Compound & Space group & Theory & ħω_p [eV] \\
\hline
CuGa$_5$HoLa$_3$ & P6$_3$/mmc & ML-DFT (r2SCAN) & 2.57 \\
Ag$_2$PtMg$_8$ & C2/m & ML-DFT (r2SCAN) & 6.19 \\